# Surrogate-model predictions for real and hypothetical materials (not simulated directly)

Q: What does ML-r2SCAN with HSE06 band edges give for LaRu$_2$ in contact with Ge (001) (remark: this method failed a lab check)?
A: The Schottky barrier to the conduction band is 0.4 eV.

Task: estimate the ML-r2SCAN+U result for Ce2Ge3Bi4F18 (P-1) (remark: without LO-TO splitting).
Answer: highest optical phonon frequency at Γ 483 cm-1